Estimated by a model fitted to DFT

The C_O-Lu_Al pair in α-Al2O3 was studied in ML-HSE06, where its binding energy with pair and constituents neutral equals 0.24 eV.

A complex of palladium in place of one silicon atom and tin substituting for carbon in 3C-SiC was studied in ML-HSE06, where its pair binding energy at total charge +1 equals 1.58 eV.

Within ML-estimated HSE06, the Na_Ti-Re_Ti complex in anatase TiO2 in I41/amd is found to have a binding energy (attraction positive) for Na_Ti(-3) + Re_Ti(+1) → Na_Ti–Re_Ti(-2) of 0.39 eV.

Nitrogen at an oxygen site paired with sodium in place of one silicon atom in α-quartz SiO2 in P3221 was studied in ML-estimated HSE06 (remark: shallow levels aren't counted), where its transition level for 0/-1 relative to the VBM equals 2.79 eV.

Interstitial Cr immediately neighbouring the Ge_Ga substitutional defect in wurtzite GaN in P63mc was studied in estimated HSE06, where its charge-neutral pair binding energy equals 0.2 eV.

Be at a Hf site next to a Li atom at an interstitial site in monoclinic HfO2 was studied in surrogate HSE06 (remark: shallow levels aren't counted), where its +2/+1 charge-state transition energy above the VBM equals 0.4 eV.

Cd on Ga's site next to interstitial Na in β-Ga2O3 was studied in surrogate HSE06, where its binding energy of the pair in charge state 0 equals 0.62 eV.

Within ML-predicted HSE06, the B_Zr-Re_Zr pair in monoclinic ZrO2 in P21/c is found to have a binding energy of the +2 complex of 1.27 eV.